Predictions of a model fitted to DFT for materials that may not exist (not simulated directly).

ML-DFT-r2SCAN run on cubic Ca2FeH6 (#225) finished: highest phonon frequency ω_max = 1804 cm-1
ML-r2SCAN+SOC run on monoclinic Cs5K9H3I11O3 (#6) finished: k-linear spin-splitting coefficient of the valence band = 0.0933 eV Å
ML-DFT-r2SCAN run on SrSn3O4F6 (Fm-3m), at 300 K finished: phonon frequency below which 90% of the heat is carried = 244 cm-1
ML-r2SCAN+rVV10 run on Ca2CdAsP (Cmc21) finished: gap to the next-higher conduction band = 0.25 eV